Approximate values from a learned model (not calculations)

crystal, symmetry, system, method, result
Dy3V5In2O20, #148, "V–Dy exchange defect, charge: 0", ML-r²SCAN, antisite pair formation energy (nearby sites) 3.46 eV
Y2Ti3Ga4Co3, #1, -, ML-r²SCAN, plasma energy ħω_p 1.70 eV